# Approximate values from a learned model

With ML-DFT (r2SCAN), we obtain for Pd3PtAu4 (Pbam, No. 55) a reflectivity for light of wavelength 550 nm of 59.4 %.
With ML-DFT (r2SCAN), we obtain for Ba2ZrZn2Cu3 (Cmmm, No. 65) a reflectivity for light of wavelength 550 nm of 53.2 %.
With ML-DFT (r2SCAN), we obtain for Y4AuZn2Al (R-3m, No. 166) a reflectivity for light of wavelength 550 nm of 50.6 %.
Calculations on IrTc2 (Cmce, No. 64) with ML-DFT (r2SCAN) yield a reflectivity for light of wavelength 550 nm of 65.7 %.
With ML-DFT (r2SCAN), we obtain for Pd2Zn (P2/m) a reflectivity for light of wavelength 550 nm of 60.0 %.
With ML-DFT (r2SCAN), we obtain for Ba2Pt3InSn4 (P-4m2) a reflectivity for light of wavelength 550 nm of 52.8 %.
Calculations on MoInCo4 (F-43m) with ML-DFT (r2SCAN) yield a reflectivity for light of wavelength 550 nm of 59.1 %.
Calculations on ordered Sr0.75Ca0.25Pd2 (R3m, No. 160) with ML-DFT (r2SCAN) yield a reflectivity for light of wavelength 550 nm of 56.2 %.